Estimated by a model fitted to DFT

polar orthorhombic HfO2, O interstitial directly beside a single Y atom replacing Hf
functional: estimated HSE06
binding energy (positive if they attract) (Y_Hf(-1) + O_i(0) → Y_Hf–O_i(-1)): 0.3 eV

wurtzite AlN, Si on N's site next to interstitial Cr
functional: ML-estimated HSE06
remark: shallow levels aren't counted
+5/+4 thermodynamic level (from VBM): 0.08 eV

4H-SiC, nearest-neighbor pair of a Cl_i interstitial and Zn on the C site
functional: surrogate HSE06
remark: shallow levels aren't counted
+1/0 level relative to the VBM: 0.96 eV

α-Al2O3, C_i interstitial beside lithium replacing an aluminum atom
functional: ML-predicted HSE06
remark: shallow levels aren't counted
+3/+2 level, VBM-referenced: 0.59 eV

ZrO2, Bi on interstitial sites in the +3 charge state, monoclinic
functional: ML-predicted r2SCAN
migration energy: 2.39 eV

Si2N2O in Cmc21, nearest-neighbor pair of substitutional O on the N sublattice and Ca substituting for Si
functional: ML-estimated HSE06
complex binding energy with E_F at the valence band's top: 1.13 eV

GaP, Ni on interstitial sites with charge +2, zinc-blende
functional: ML-r2SCAN
hopping barrier for long-range diffusion: 0.85 eV

silicon, Cr_i-Ni_i pair
functional: ML-estimated HSE06
energy released by the reaction Cr_i(+1) + Ni_i(0) → Cr_i–Ni_i(+1): 0.22 eV